Calculated results with some random noise added

Calculations on Sc on Hf's site next to Zr on Hf's site in ferroelectric orthorhombic HfO2 with approximate HSE06 yield a binding energy associated with Sc_Hf(0) + Zr_Hf(0) → Sc_Hf–Zr_Hf(0) of -0.37 eV.

Calculations on O at an interstitial site adjacent to a single Cl atom replacing O in alpha-Al2O3 (space group R-3c) with approximate HSE06 (remark: Cl_O–O_i(+5) can rearrange into a lower defect; Cl_O–O_i(+5) has rearranged away from the named sites; Cl_O–O_i(+5) may not be converged; the host may rearrange around O_i(+2)) yield a binding energy (positive if they attract) (Cl_O(+1) + O_i(+2) + 2 h⁺ → Cl_O–O_i(+5)) of 0.66 eV.

With approximate HSE06, we obtain for Al on B's site next to a vacancy of N in bulk hexagonal BN a binding energy (positive if they attract) (between neutral defects) of 2.97 eV.

With approximate HSE06, we obtain for C at a N site paired with a Li atom at an interstitial site in wurtzite GaN (space group P63mc) a binding energy at E_F = the conduction band's bottom of 0.82 eV.

With approximate HSE06, we obtain for the S_O-V_O pair in wurtzite ZnO a neutral binding energy of 0.54 eV.

Calculations on F migration by the vacancy mechanism in Ga2O3 (space group C2/m) (β-phase, on O's site, paired with a vacancy of O, charge +3) with approximate r2SCAN (remark: The guest and the vacancy have formal charges of one sign, so they may repel, and be kept together only by the definition) yield a migration enthalpy (along [0 1 0]) of 1.41 eV.